{"compound": "FeCrSi", "space_group": "Pnma", "method": "ML-r2SCAN meta-GGA", "F_vib(50 K) [meV/atom]": 49.5}
{"compound": "Ga₂Si₂O₇", "space_group": "C2/c", "method": "ML-r2SCAN meta-GGA", "F_vib(50 K) [meV/atom]": 91.2}
{"compound": "MgO₂ (magnesium dioxide)", "space_group": "P-3m1", "method": "ML-r2SCAN+U+rVV10", "F_vib(50 K) [meV/atom]": 77.7}
{"compound": "Na₂Cs₂SiO₄", "space_group": "P-1", "method": "ML-r2SCAN meta-GGA", "F_vib(50 K) [meV/atom]": 56.2}